Estimates, from a fitted model

# ML-estimated lattice parameter [Å]; ML-estimated heat of formation [eV/atom]; ML-estimated thermal conductivity λ [W m⁻¹ K⁻¹]; ML-estimated average atomic volume [Å³]; ML-estimated melting temperature [K]
SrMn3Rh4O12 (strontium manganese rhodium oxide) (Im-3): 7.86 -1.63 4.6 10.31 1680
intermetallic Ga4Cu5 (P6_3/mcm): 7.14 -0.11 51 13.87 792
BaS13 (barium sulfide) (Fm-3c): 13.50 -0.34 1.1 26.8 484
CuGaBr4 (copper gallium bromide) (P-42c): 5.629 -0.93 0.9 29.2 557
R-3m Hf6Al6.3Pd0.7: 5.244 -0.50 18 18.28 1936
I4/mmm Sr2MnO2Co1.5Se1.3Te0.7: 4.061 -1.75 1.7 18.51 1558
CeAgSe (cerium silver selenide) (P6_3mc): 4.563 -1.26 1.0 24.6 1648
P6_3/mmc Na0.7CoN1.7C0.3: 4.809 -0.09 7.4 12.64 1010
F-43m Ti0.26Hf0.37Zr0.3626Y0.0074NiSn: 6.216 -0.68 5.5 18.51 1646
Mg0.86Fe0.14O (magnesium iron oxide) (Fm-3m): 5.608 -2.84 7.6 9.57 2230
NiTe4 (nickel telluride) (Im-3m): 6.59 -0.13 16 26.0 896
intermetallic Pt12V (I4/mmm): 6.55 -0.06 31 14.97 1718
Fd-3m HfMg2O4: 8.63 -3.42 7.1 11.31 2430
P4/mbm Pr26In9Rh8: 10.73 -0.59 2.0 28.3 1086
intermetallic LaCu3 (P6_3/mmc): 4.592 -0.15 19 18.44 1135
Zn0.25Cd0.75Te (zinc cadmium telluride) (F-43m): 6.44 -0.51 2.8 31.9 1286
CsTi0.28W1.72O6 (cesium titanium tungsten oxide) (Fd-3m): 10.44 -2.38 1.4 15.54 1318
CuPt1.9Rh0.1Se4 (copper platinum rhodium selenide) (Fd-3m): 11.28 -0.32 2.5 20.0 1136
Fm-3m ZrSiPd2: 6.51 -0.90 9 15.70 1757
Pm-3m Co3InSb: 4.326 -0.08 13 14.76 1315
EuMn1.4Fe0.6As2 (europium manganese iron arsenide) (I4/mmm): 4.040 -0.76 2.7 20.5 1433
R-3m Pr2SnI2: 4.571 -1.39 1.2 38.0 1339
Fd-3m C0.9O0.1: 7.31 -0.07 62 9.04 1674
intermetallic Mn29.79In20.21Ni45Co5 (Fm-3m): 6.80 -0.23 17 13.92 1309